Machine-learning estimates, not calculations

rhombohedral YOF, silicon interstitial migration, -2 charge state; ML-estimated DFT (r2SCAN); migration barrier 1.61 eV
ordered ferroelectric HfZrO4, selenium interstitial migration, +2 charge state; ML-hybrid DFT (HSE06); migration barrier 1.58 eV
monoclinic HfO2 (space group P2_1/c), fluorine-copper pair (F_O–Cu_Hf); surrogate hybrid DFT (HSE06); binding energy E_b for (Cu_Hf–F_O)^-2 from Cu_Hf^-3 + F_O^+1 (isolated defects minus complex) 1.42 eV
cubic In2O3, chromium-tin pair (Cr_i–Sn_In); ML-estimated hybrid DFT (HSE06) (remark: shallow levels aren't counted); (+2/+1) CTL above the VBM 2.11 eV
cubic BN, tin-chlorine pair (Sn_B–Cl_N); ML-hybrid DFT (HSE06); binding energy E_b for E_F at midgap (isolated defects minus complex) -1.97 eV
wurtzite GaN, zirconium-scandium pair (Zr_Ga–Sc_Ga); ML-predicted hybrid DFT (HSE06); binding energy E_b for (Sc_Ga–Zr_Ga)^+1 from Sc_Ga^0 + Zr_Ga^+1 (isolated defects minus complex) 0.09 eV
cubic diamond (C), hydrogen-phosphorus pair (H_i–P_C); estimated hybrid DFT (HSE06) (remark: shallow levels aren't counted); (+2/+1) CTL above the VBM 0.53 eV
low quartz (SiO2), cadmium-silver pair (Cd_Si–Ag_Si); ML-predicted hybrid DFT (HSE06) (remark: shallow levels aren't counted); (0/-1) CTL above the VBM 1.93 eV
cubic Sc2O3 (space group Ia-3), Al on Sc's site next to interstitial Be; ML-estimated hybrid DFT (HSE06) (remark: shallow levels aren't counted); (+2/0) CTL below the CBM 1.03 eV
MgO (space group Fm-3m), Re migration by the interstitial mechanism, rock-salt, charge +3; ML-DFT (r2SCAN); migration barrier 1.8 eV
α-Al2O3 (space group R-3c), lithium-lithium pair (Li_i–Li_Al); surrogate hybrid DFT (HSE06); binding energy E_b for (Li_Al–Li_i)^+2 from Li_Al^+1 + Li_i^+1 (isolated defects minus complex) 0.31 eV
α-quartz GeO2 (space group P3121), Al on Ge's site next to P on O's site; estimated hybrid DFT (HSE06); binding energy E_b for (Al_Ge–P_O)^0 from Al_Ge^-1 + P_O^+1 (isolated defects minus complex) 1.09 eV
2H-MoS2 (space group P6_3/mmc), oxygen-iron pair (O_i–Fe_Mo); estimated hybrid DFT (HSE06); binding energy E_b for E_F at the CBM (isolated defects minus complex) 0.05 eV
fluorite-type CaF2, oxygen interstitial migration, +2 charge state; surrogate DFT (r2SCAN); migration barrier 1.04 eV
zinc-blende GaSb, calcium interstitial migration, +2 charge state; estimated hybrid DFT (HSE06); migration barrier 1.29 eV
InGaZnO4 (space group P2/m), Al on Ga's site next to Sc on Ga's site, an ordered alloy; surrogate hybrid DFT (HSE06); binding energy E_b for E_F at the CBM (isolated defects minus complex) 0.04 eV
rock-salt TaC, vacancy-mediated rhenium diffusion on the carbon sublattice; ML-estimated DFT (r2SCAN); migration barrier 4.35 eV
3C-SiC, vacancy-mediated cobalt diffusion on the silicon sublattice, +2 charge state; ML-DFT (r2SCAN); migration barrier 5.52 eV
zinc-blende ZnSe (space group F-43m), phosphorus-nitrogen pair (P_Zn–N_Se); estimated hybrid DFT (HSE06); binding energy E_b for E_F at the VBM (isolated defects minus complex) 1 eV
ordered zinc-blende InGaAs2, nickel interstitial migration, +2 charge state; ML-hybrid DFT (HSE06); migration barrier 0.48 eV
2H-WS2, rhenium-niobium pair (Re_W–Nb_W); ML-estimated hybrid DFT (HSE06); binding energy E_b for E_F at midgap (isolated defects minus complex) 0.43 eV
A-La2O3, hafnium-chlorine pair (Hf_La–Cl_O); ML-estimated hybrid DFT (HSE06); binding energy E_b for E_F at midgap (isolated defects minus complex) 0.43 eV
rhombohedral perovskite LaAlO3, zirconium-iron pair (Zr_La–Fe_Al); surrogate hybrid DFT (HSE06) (remark: shallow levels aren't counted); (0/-1) CTL above the VBM 4.86 eV
GaAs (space group F-43m), Ta migration by the vacancy mechanism, zinc-blende, on Ga's site, paired with a vacancy of Ga, charge -1; ML-hybrid DFT (HSE06); migration barrier 2.07 eV